Surrogate-model predictions

We ran ML-predicted r2SCAN+rVV10 on I4/mmm Y2BiO2(001) on P4/nmm SnO(001) (remark: this method failed a lab check: work of separation) and found that its work of separation is 1.2 J/m². We ran ML-predicted r2SCAN+rVV10 on orthorhombic strontium hafnate (001) on top of cubic beryllium telluride (100) and found that its work of separation is 1.7 J/m². When tetragonal germanium dioxide (100) on top of monoclinic lanthanum oxyorthosilicate (010) is calculated with ML-predicted r2SCAN+rVV10, the work of separation is 0.9 J/m². When tetragonal NbPd$_3$ (001) on top of orthorhombic La$_2$TiO$_5$ (100) is calculated with ML-predicted r2SCAN+rVV10 (remark: this method failed a lab check: work of separation), the work of separation is 2.6 J/m². We ran ML-predicted r2SCAN+rVV10 on cubic NdPt$_2$ (110) on top of rhombohedral B$_{13}$C$_2$ (01$\bar{1}$2) and found that its work of separation is 3.6 J/m². We ran ML-predicted r2SCAN+rVV10 on Cmcm TiSi2(021) on R-3m RbTmS2(0001) (remark: this method failed a lab check: work of separation) and found that its work of separation is 0.3 J/m². We ran ML-predicted r2SCAN+rVV10 on tetragonal niobium arsenide (101) on top of cubic thorium dioxide (111) (remark: this method failed a lab check: work of separation) and found that its work of separation is 1 J/m². When P21212 Pd7Se4(010) on I-42d SiO2(110) is calculated with ML-predicted r2SCAN+rVV10 (remark: this method failed a lab check: work of separation), the work of separation is 1.2 J/m². When orthorhombic indium oxyfluoride (011) on top of monoclinic indium tantalate (11$\bar{1}$) is calculated with ML-predicted r2SCAN+rVV10, the work of separation is 1.6 J/m². When Cmcm YSi(001) on Im-3m Na(100) is calculated with ML-predicted r2SCAN+rVV10, the work of separation is 0.7 J/m². We ran ML-predicted r2SCAN+rVV10 on the lead (111)/β-YF3-type yttrium fluoride (001) interface (remark: this method failed a lab check: a work of adhesion's change between two substrates) and found that its work of separation is 0.4 J/m². When hexagonal zirconium diboride (10$\bar{1}$1) on top of tetragonal Y$_2$BiO$_2$ (101) is calculated with ML-predicted r2SCAN+rVV10, the work of separation is 1.4 J/m².